Estimated by a model fitted to DFT

Crystal & Functional & Remark & Work of separation [J/m²] \\
\hline
Ta$_3$B$_2$(110)/PbSe(100) stack & estimated r²SCAN+rVV10 & this method failed a lab check: work of separation & 2.51 \\
P63/m Nb3S4(11-20) on P42/mnm SnO2(110) & estimated r²SCAN+rVV10 & this method failed a lab check: work of separation & 0.61 \\
P63/mmc La(0001) on P3121 GaPO4(0001) & estimated r²SCAN+rVV10 & this method failed a lab check: work of separation & 3.07 \\
Ni(100)/CsBr(100) stack & estimated r²SCAN+rVV10 & this method failed a lab check: work of separation & 0.58 \\
Fm-3m Co2MnGa(100) on I4/mmm Sr3Ti2O7(001) & estimated r²SCAN+rVV10 & this method failed a lab check: work of separation & 1.68 \\
Ba$_3$P$_4$(010)/AlInN$_2$(100) [wurtzite (11-20)] stack & estimated r²SCAN+rVV10 & - & 0.99 \\
CdAs$_2$(100)/Be$_2$C(111) stack & estimated r²SCAN+rVV10 & - & 0.57 \\
Cmcm TiSi2(010) on I4/mcm BaTe2(112) & estimated r²SCAN+rVV10 & this method failed a lab check: work of separation & 1.54 \\
Au(111)/c-BN(111)B stack & estimated r²SCAN+rVV10 & this method failed a lab check: work of separation & 1.45 \\
LaRu$_2$(100)/NdOCl(001) stack & estimated r²SCAN+rVV10 & this method failed a lab check: work of separation & 0.65 \\
Cmcm ScGe(111) on C2/m Ta2Te3(20-1) & estimated r²SCAN+rVV10 & - & 0.67 \\
Fe(111)/KHoS$_2$(0001) stack & estimated r²SCAN+rVV10 & this method failed a lab check: work of separation & 0.47 \\
Mn$_2$Au(001)/HfW$_2$(110) stack & estimated r²SCAN+rVV10 & - & 4.61 \\
HfSi$_2$(010)/Ca$_2$Ga$_2$O$_5$(110) stack & estimated r²SCAN+rVV10 & this method failed a lab check: work of separation & 1.99 \\
Zr$_5$Te$_6$(11$\bar{2}$0)/KInTe$_2$(110) stack & estimated r²SCAN+rVV10 & this method failed a lab check: work of separation & 1.04 \\
PtP$_2$(100)/AlGaAs$_2$(100) [zincblende (110)] stack & estimated r²SCAN+rVV10 & - & 1.65 \\
Mo(110)/CaMg$_2$N$_2$(0001) stack & estimated r²SCAN+rVV10 & this method failed a lab check: work of separation & 1.94 \\
NbPd$_3$(101)/TaSb$_2$(10$\bar{1}$) stack & estimated r²SCAN+rVV10 & - & 2.73 \\
Pm-3m TiRe(100) on Pnma LaYO3(100) & estimated r²SCAN+rVV10 & this method failed a lab check: work of separation & 1.97 \\
LaRh$_2$(110)/TaP(103) stack & estimated r²SCAN+rVV10 & - & 3.18 \\
P4/mmm CoPt(001) on Fm-3m ZrB12(100) & estimated r²SCAN+rVV10 & - & 5.12 \\
P6/mmm LaGa2(10-12) on Pm-3m TmAu(111) & estimated r²SCAN+rVV10 & - & 2.29 \\
P-43n Ag3PO4(100) on R-3 Ba2BiSbO6(01-12) & estimated r²SCAN+rVV10 & - & 1.29 \\
CuAl(001)/KBiS$_2$(10$\bar{1}$4) stack & estimated r²SCAN+rVV10 & this method failed a lab check: work of separation & 1.15 \\